Values estimated by a neural network (not calculations):

Crystal, Symmetry, Theory, Result
La2BeO4, I4/mmm, ML-HSE06, ε_inf 4.3
DyRb5SbPO7, "R3c, rhombohedral", ML-r2SCAN, ε_inf 3.0
TiAg2Rb2Se4, "C222, orthorhombic", ML-HSE06, ε_inf 5.0
NbSnMnTl5O5F6, "P-42_1m, tetragonal", ML-PBEsol+U, ε_inf 4.7
VHfF6, "C2/m, monoclinic", ML-r2SCAN+U and HSE06, ε_inf 2.1
Co5Nb4As5, "I-4, tetragonal", ML-r2SCAN, high-frequency dielectric constant ε∞ (r2SCAN) 19
TaCuO3, "R3c, rhombohedral", ML-r2SCAN, ε_inf 7.6
IrHfLaSrO6, "Pc, monoclinic", ML-PBE0, ε_inf 4.8
HfBeO3, "R-3c, rhombohedral", ML-r2SCAN, high-frequency dielectric constant ε∞ (r2SCAN) 3.9
CuErLi2Cl6, "C2, monoclinic", ML-r2SCAN, ε_inf 3.1
InYSr2S5, "Cmc2_1, orthorhombic", ML-r2SCAN, ε_inf 5.4
NaCsSiF6, "P312, trigonal", ML-r2SCAN and HSE06, ε_inf 1.9